Approximate values from a learned model for known or invented materials (not first-principles results):

Task: estimate the ML-r2SCAN result for GaPtZn (F-43m).
Answer: C44 26.4 GPa

Q: What does ML-r2SCAN give for BiGa2WO8 (Cmmm)?
A: The C44 is 84.4 GPa.

Q: What does ML-r2SCAN give for Mg3Ag2 (I4/mmm)?
A: The C44 is 56.4 GPa.

Q: What does ML-r2SCAN give for Ag12Gd4K6La8S27 (P-1)?
A: The C44 is 22.7 GPa.

Q: What does ML-r2SCAN give for Ir5MoZr6 (Cmmm)?
A: The C44 is 69.5 GPa.

Q: What does ML-r2SCAN give for B3VZr (Cmcm)?
A: The C44 is 232.5 GPa.

Q: What does ML-r2SCAN+rVV10 give for Cr2O11Te4 (P2_1)?
A: The C44 is 37.4 GPa.

Q: What does ML-r2SCAN give for CrCu4O5 (I4_1/a)?
A: The C44 is 26.6 GPa.

Task: estimate the ML-r2SCAN+rVV10 result for PbS2 (I4/mcm).
Answer: C44 22.0 GPa

Q: What does ML-r2SCAN give for MgFeIrAs2 (I-4m2)?
A: The C44 is 13.8 GPa.

Q: What does ML-r2SCAN give for IrLa3Pt2Sn3 (P-62m)?
A: The C44 is 52.9 GPa.

Q: What does ML-r2SCAN+U give for CaF6SnZn (P-31c)?
A: The C44 is 27.8 GPa.

Q: What does ML-r2SCAN+U+rVV10 give for Au2F8Mg (C2/m)?
A: The C44 is 17.0 GPa.

Q: What does ML-r2SCAN give for MgGaCoRu (F-43m)?
A: The C44 is 94.4 GPa.

Q: What does ML-r2SCAN give for Al5Y3O12 (I212121)?
A: The C44 is 106.1 GPa.

Q: What does ML-r2SCAN give for Cu8GaHf3 (R3m)?
A: The C44 is 55.7 GPa.

Q: What does ML-r2SCAN give for IrRuSnZr (I-4m2)?
A: The C44 is 99.3 GPa.

Task: estimate the ML-r2SCAN result for Pd3RhSr2 (P6_3/mmc).
Answer: C44 32.0 GPa

Q: What does ML-r2SCAN give for FeGe7Hf2Ni12 (I-4)?
A: The C44 is 61.3 GPa.

Q: What does ML-r2SCAN give for Ir4PtW5 (P4/mmm)?
A: The C44 is 202.1 GPa.

Task: estimate the ML-r2SCAN result for AlAu2Ca2 (C2/c).
Answer: C44 24.5 GPa

Task: estimate the ML-r2SCAN result for AuSnY2 (Amm2).
Answer: C44 36.8 GPa

Q: What does ML-r2SCAN give for O9Sn2Sr3Y (P6_3/mmc)?
A: The C44 is 44.1 GPa.

Task: estimate the ML-r2SCAN result for Cu3FeMoSi2Ti2 (Cm).
Answer: C44 101.9 GPa

Task: estimate the ML-r2SCAN result for AgO13SbV4 (P2_12_12_1).
Answer: C44 22.6 GPa

Q: What does ML-r2SCAN give for Au4Ga5Hf (P4/mmm)?
A: The C44 is 27.7 GPa.

Task: estimate the ML-r2SCAN result for Zr2Ni3IrRuW (P4/mbm).
Answer: C44 113.2 GPa

Task: estimate the ML-r2SCAN result for AlPd3 (P4/mbm).
Answer: C44 72.6 GPa

Q: What does ML-r2SCAN give for Cr5Mo6Ta (Immm)?
A: The C44 is 95.8 GPa.

Q: What does ML-r2SCAN give for AuCa6Rh2 (Immm)?
A: The C44 is 16.6 GPa.

Q: What does ML-r2SCAN give for Bi2MgS4 (Immm)?
A: The C44 is 16.7 GPa.

Q: What does ML-r2SCAN+rVV10 give for C4H16Cl2CuS4O8 (P-1)?
A: The C44 is 9.3 GPa.